Estimates, from a fitted model

# ML-estimated band-gap energy [eV]; ML-estimated static dielectric constant
Si0.93Ge0.07 | 1.0 11.7
Li2Hf3NiS8 | 1.3 19.5
Ba0.92Sr0.08Tm2Te4 | 1.4 14.5
monoclinic La2NbAgO6 (P2_1/c) | 3.0 32.2
RbSbS2O8 | 4.6 11.9
rhombohedral Bi0.7Sb1.3Te2S (R-3m) | 0.32 131
Ge0.04Pb0.96Se | 0.23 267
Yb6H4S11 | 2.5 13.6